ML estimates for known or invented materials (not calculations).

Crystal, Symmetry, Case, Method, Remark, Result
KBeAs, P-6m2, -, ML-r²SCAN, -, electron mass (along c) 1.05 m_e
sillenite Bi12GeO20, -, "Al_Ge, under the most favorable growth conditions for the defect", ML-r²SCAN with HSE06 band edges, further charges may be stable, formation energy with Fermi level at valence band top (charge 0) 1.39 eV